Estimates for ideal, clean interfaces

crystal, functional, remark, W_sep [J/m²]
scandium fluoride (110) (Pm-3m) with a magnesium oxide (100) (Fm-3m) overlayer, surrogate r2SCAN+rVV10, -, 0.47
PtSn2 (110) (Fm-3m) with a molybdenum phosphide (10-10) (P-6m2) overlayer, surrogate r2SCAN+rVV10, -, 1.36
P6/mmm SrPd5(10-10) on F-43m CuCl(100), surrogate r2SCAN+rVV10, this method failed a lab check: work of separation, 1.38
aluminum arsenide (110) (F-43m) with a PrMg (100) (Pm-3m) overlayer, surrogate r2SCAN+rVV10, this method failed a lab check: work of separation, 1.87
P-6m2 TaN(11-20) on Fm-3m DyH2(110), surrogate r2SCAN+rVV10, -, 2.8
P63/mmc GaSe(0001) on F-43m AlP(111)B, surrogate r2SCAN+rVV10, -, 0.22
KErTe2 (10-14) (R-3m) with a Ti2AlC (0001) (P6_3/mmc) overlayer, surrogate r2SCAN+rVV10, this method failed a lab check: work of separation, 1.69
Pt5Se4 (001) (P2_1/c) with a Ti5Si4 (001) (P4_12_12) overlayer, surrogate r2SCAN+rVV10, -, 2.61
Pm-3m PrHg(110) on I41md NbAs(001), surrogate r2SCAN+rVV10, -, 2.79
Mg3NF3 (100) (Pm-3m) with an indium (110) (I4/mmm) overlayer, surrogate r2SCAN+rVV10, this method failed a lab check: work of separation, 0.46
LaCu2 (0001) (P6/mmm) with a tantalum diantimonide (10-1) (C2/m) overlayer, surrogate r2SCAN+rVV10, -, 2.04
Bi2Al4O9 (100) (Pbam) with a tungsten (110) (Im-3m) overlayer, surrogate r2SCAN+rVV10, this method failed a lab check: work of separation, 0.47
MgPd (100) (Pm-3m) with an YZn (111) (Pm-3m) overlayer, surrogate r2SCAN+rVV10, -, 3.43
Al2Ge2O7 (11-1) (C2/c) with a ruthenium (10-11) (P6_3/mmc) overlayer, surrogate r2SCAN+rVV10, this method failed a lab check: work of separation, 1.27
red lead (100) (Pbam) with a nickel ditelluride (0001) (P-3m1) overlayer, surrogate r2SCAN+rVV10, this method failed a lab check: work of separation, 0.4
palladium silicide (0001) (P-62m) with a calcium (111) (Fm-3m) overlayer, surrogate r2SCAN+rVV10, -, 2.95
I-42d CaGeN2(100) on Pnma K2SO4(001), surrogate r2SCAN+rVV10, -, 0.75
B-terminated molybdenum diboride (0001) with a zirconium (0001) overlayer, surrogate r2SCAN+rVV10, "this method has passed no lab check, and failed one on pairs that react", 5.79
SrPd2 (100) (Fd-3m) with an Y2BiO2 (001) (I4/mmm) overlayer, surrogate r2SCAN+rVV10, -, 2.33
CsCuO (110) (Cmcm) with a lanthanum hexaboride (111) (Pm-3m) overlayer, surrogate r2SCAN+rVV10, this method failed a lab check: work of separation, 0.48
barium molybdate (101) (I4_1/a) with a tantalum diantimonide (20-1) (C2/m) overlayer, surrogate r2SCAN+rVV10, this method failed a lab check: work of separation, 0.34
alumina (100) (C2/m) with a technetium (0001) (P6_3/mmc) overlayer, surrogate r2SCAN+rVV10, this method failed a lab check: work of separation, 1.04
trinickel boride (011) (Pnma) with a copper (100) (Fm-3m) overlayer, surrogate r2SCAN+rVV10, -, 3.65
calcium (110) (Fm-3m) with a Zr3AlN (001) (Cmcm) overlayer, surrogate r2SCAN+rVV10, -, 1.7